Estimates, from a fitted model

Columns: ML-estimated bulk modulus [gigapascals]; ML-estimated melting point [K]; ML-estimated Debye temperature Θ_D [kelvin]; ML-estimated volume per atom [Å³]; ML-estimated hardness H [GPa]
MgCrMoO6 (P2_12_12) is 90 1300 450 11.81 6.2
Ag0.9Mg0.1 is 100 1200 220 17.11 1.6
MnCd2Bi2 is 39 660 130 26.3 1.1
LiCoCl3 is 25 700 240 20.1 1.2
RhCrFeAl is 190 1700 440 12.88 5.6
C3Pd7 (Pbca) is 170 1300 270 12.49 4.7
AlTi2CsO6 is 100 1600 480 13.77 9
Cr2OC is 210 1900 640 9.23 14
Cs4HgSb2F16 is 20 690 160 19.24 1.1
DyVS4 is 60 1500 270 21.7 3.0
Ga4SiC4 is 150 1500 590 12.40 10
Y0.8Tm0.2Si1.67 is 90 1700 420 19.02 5.9
As0.05H1.95C7S6 is 11 530 230 16.08 2.1
AlBSe (Cmcm) is 72 1400 410 16.21 6.5
Ca2FeCl6 (Fm-3m) is 28 940 250 25.0 1.2
Eu3AlFe8 is 80 1300 280 16.78 4.0
RbMnSbIF9 is 25 660 200 17.66 1.7
ZrNbInC is 160 2200 410 16.58 4.1
CrSi1.95Al0.05 is 170 1700 800 12.04 11
Bi0.91Sb0.09 (R-3m) is 34 570 120 34.8 0.20
Ta0.94Re0.06 is 210 3000 270 17.85 2.8
Ta2Ga2Si is 180 1800 360 15.65 10
RbMoBO5 is 40 1100 330 14.73 4.5
NdMnAsO0.9F0.1 is 75 1800 290 18.45 4.4